Estimates for ideal, clean interfaces

| formula | functional | work of separation [J/m²] |
|---|---|---|
| TiGe₂(111) [Fddd] with a Pb(100) [Fm3̄m] overlayer | ML-predicted r2SCAN+rVV10 | 0.98 |